Estimated by a model fitted to DFT

Compound; Method; Remark; Result
I4/mmm K2HgO2(001) on I-42m Cu2HgSiTe4(001); ML-predicted r2SCAN+rVV10; -; work of separation (WoS) 0.33 J m-2
Fm-3m Co2MnSi(111) on P63/mmc Ti(0001); ML-predicted r2SCAN+rVV10; -; work of separation (WoS) 5.17 J m-2
Fm-3m Ir(111) on P42/mnm SnO2(110); ML-predicted r2SCAN+rVV10; this method failed a lab check: work of separation; work of separation (WoS) 1.74 J m-2
MgV2O6(001)/Si2CN4(100) interface; ML-predicted r2SCAN+rVV10; -; work of separation (WoS) 1.03 J m-2
Pnma ZrPtGe(100) on Fm-3m CdF2(110); ML-predicted r2SCAN+rVV10; this method failed a lab check: work of separation; work of separation (WoS) 2.94 J m-2
YGa2(10-11)/RuAl(110) interface; ML-predicted r2SCAN+rVV10; -; work of separation (WoS) 3.1 J m-2
Fd-3m ZnGa2O4(110) on C2/m BaBiO3(10-1); ML-predicted r2SCAN+rVV10; -; work of separation (WoS) 1.61 J m-2
CuAl2(101)/Ho2O2Se(01-11) interface; ML-predicted r2SCAN+rVV10; this method failed a lab check: work of separation; work of separation (WoS) 1.23 J m-2
ferroelectric orthorhombic ZrO2(100)/BaSnF6(01-12) interface; ML-predicted r2SCAN+rVV10; -; work of separation (WoS) 1.11 J m-2
C2/m Nb6C5(021) on Im-3m Mo(110); ML-predicted r2SCAN+rVV10; -; work of separation (WoS) 3.86 J m-2
F-43m AlAs(110) on Pa-3 SrN2O6(110); ML-predicted r2SCAN+rVV10; -; work of separation (WoS) 0.69 J m-2
TiSi2(010) [Cmcm]/PdCoO2(0001) interface; ML-predicted r2SCAN+rVV10; -; work of separation (WoS) 5.25 J m-2
Nb3Sn(110)/GaF3(01-12) interface; ML-predicted r2SCAN+rVV10; this method failed a lab check: work of separation; work of separation (WoS) 1.91 J m-2
Pt3Sn(111) on ReO3(110) (rhenium trioxide structure); ML-predicted r2SCAN+rVV10; this method has passed no lab check, and failed one on pairs that react; interfacial cleavage energy 0.55 J m-2
LiPb(11-20)/ZnO(10-10) interface; ML-predicted r2SCAN+rVV10; this method failed a lab check: work of separation; work of separation (WoS) 1.2 J m-2
I41md TaP(001) on P63/mmc CuS(0001); ML-predicted r2SCAN+rVV10; -; work of separation (WoS) 3.68 J m-2
Al(111) coating on Cu2O(111); ML-predicted r2SCAN+rVV10; this method failed a lab check: a work of adhesion's change between two substrates; interfacial cleavage energy 2.04 J m-2
FeAl3Si2(110)/LaPt2(111) interface; ML-predicted r2SCAN+rVV10; -; work of separation (WoS) 3.03 J m-2
P63/mmc AuSn(10-10) on Fm-3m PbSe(111); ML-predicted r2SCAN+rVV10; this method failed a lab check: work of separation; work of separation (WoS) 0.51 J m-2
NdZn(111)/ε-GaSe(0001) interface; ML-predicted r2SCAN+rVV10; this method failed a lab check: work of separation; work of separation (WoS) 1.32 J m-2
TaB2(10-11)/YAg(110) interface; ML-predicted r2SCAN+rVV10; -; work of separation (WoS) 2.74 J m-2
CuAu3(111)/Al(111) interface; ML-predicted r2SCAN+rVV10; -; work of separation (WoS) 2.87 J m-2
Ti5Si3(10-10)/TiPtGe(110) interface; ML-predicted r2SCAN+rVV10; this method failed a lab check: work of separation; work of separation (WoS) 3.85 J m-2
Pmn21 Cu2HgSiSe4(010) on I4/mmm Cs2HgO2(101); ML-predicted r2SCAN+rVV10; -; work of separation (WoS) 0.25 J m-2
Fm-3m Ag(110) on Pa-3 CuS2(110); ML-predicted r2SCAN+rVV10; -; work of separation (WoS) 1.41 J m-2
I4/mmm TiH2(101) on Pm-3m TiRu(110); ML-predicted r2SCAN+rVV10; -; work of separation (WoS) 3.32 J m-2
Ta3AlC2(0001)/PtSe2(0001) interface; ML-predicted r2SCAN+rVV10; -; work of separation (WoS) 2.33 J m-2
Y3Ge5(001)/BaZrO3(100) interface; ML-predicted r2SCAN+rVV10; this method failed a lab check: work of separation; work of separation (WoS) 1.17 J m-2
LaPt2(111)/RuAl(111) interface; ML-predicted r2SCAN+rVV10; -; work of separation (WoS) 3.79 J m-2
C2/c YNbO4(22-1) on P-6m2 GaSe(0001); ML-predicted r2SCAN+rVV10; -; work of separation (WoS) 0.3 J m-2
P63/m Ti3Se4(10-10) on P-3m1 Tm2O2S(0001); ML-predicted r2SCAN+rVV10; this method failed a lab check: work of separation; work of separation (WoS) 1.43 J m-2
Zr2Se(110)/HoTl(110) interface; ML-predicted r2SCAN+rVV10; -; work of separation (WoS) 2.29 J m-2